According to ML-r2SCAN, the Ir(O) alloy at 550 K has a free energy of grain boundary segregation of -1.4 eV.
According to ML-r2SCAN, the Co(N) alloy at 700 K has a free energy of grain boundary segregation of -0.6 eV.
According to ML-r2SCAN, the Al(Zn) alloy at 750 K has a free energy of grain boundary segregation of -0.2 eV.
According to ML-r2SCAN, the Ru(O) alloy at 550 K has a free energy of grain boundary segregation of -1.5 eV.
According to ML-r2SCAN, Sb in hcp Co at 450 K has a free energy of grain boundary segregation of -0.6 eV.
According to ML-r2SCAN, the Al(W) alloy at 650 K has a free energy of grain boundary segregation of -0.4 eV.
At the ML-r2SCAN level, the Ru(Zr) alloy at 650 K shows a free energy of grain boundary segregation of -0.6 eV.
At the ML-r2SCAN level, the Cu(Fe) alloy at 500 K shows a free energy of grain boundary segregation of -0.1 eV.
At the ML-r2SCAN level, the Pd(La) alloy at 700 K shows a free energy of grain boundary segregation of -0.9 eV.
According to ML-r2SCAN, the Ni(I) alloy at 700 K has a free energy of grain boundary segregation of -1.3 eV.
At the ML-r2SCAN level, the Al(W) alloy at 700 K shows a free energy of grain boundary segregation of -0.4 eV.
At the ML-r2SCAN level, the Al(N) alloy at 500 K shows a free energy of grain boundary segregation of -0.4 eV.
At the ML-r2SCAN level, Sn in Cu at 400 K shows a free energy of grain boundary segregation of -0.6 eV.
At the ML-r2SCAN level, Ti in Ru at 600 K shows a free energy of grain boundary segregation of -0.3 eV.
According to ML-r2SCAN, the Ti(Zr) alloy at 700 K has a free energy of grain boundary segregation of -0.2 eV.
According to ML-r2SCAN, the Pd(Se) alloy at 450 K has a free energy of grain boundary segregation of -0.8 eV.